Q: What does ML-r²SCAN give for the (100) surface of K3Na3N2O8 (space group Pbcn)?
A: The surface energy γ is 0.43 J/m².

Q: What does ML-r²SCAN give for Cu7 Fe8 Ta2 V2 Y2 (space group F4̄3m)?
A: The mean linear CTE at 300 K is 10.7 ppm/°C.

Q: What does ML-HSE give for the (0001) surface of La2(CO2)3 (space group P63/m) (from the bulk band edges)?
A: The VBM depth below vacuum is 6.04 eV.

Task: estimate the ML-r²SCAN+rVV10 result for La3 O1 Ra5 (space group I4/mcm).
Answer: incompressibility 15.0 GPa

Task: estimate the ML-r²SCAN+rVV10 with HSE06 band edges result for R-3m SrCN2(01-12) on Fm-3m NaBr(100).
Answer: valence band discontinuity ΔE_v (positive if higher in the film) 1.18 eV

Task: estimate the ML-r²SCAN result for the (010) surface of Y2BaO4 (space group C2/m) (from the bulk band edges).
Answer: VBM depth below vacuum 4.10 eV

Task: estimate the ML-HSE06 with spin–orbit coupling result for the interface of GaAs with In₀.₃₁₂₅Al₀.₁₈₇₅Ga₀.₅As on a (001) AlAs substrate (remark: this method failed a lab check).
Answer: valence band discontinuity ΔE_v (positive if higher in the first layer) 0.00 eV

Q: What does ML-r²SCAN give for the (001) facet of rubidium dititanate (Rb₂Ti₂O₅) (space group C2/m)?
A: The VBM depth below vacuum is 4.99 eV.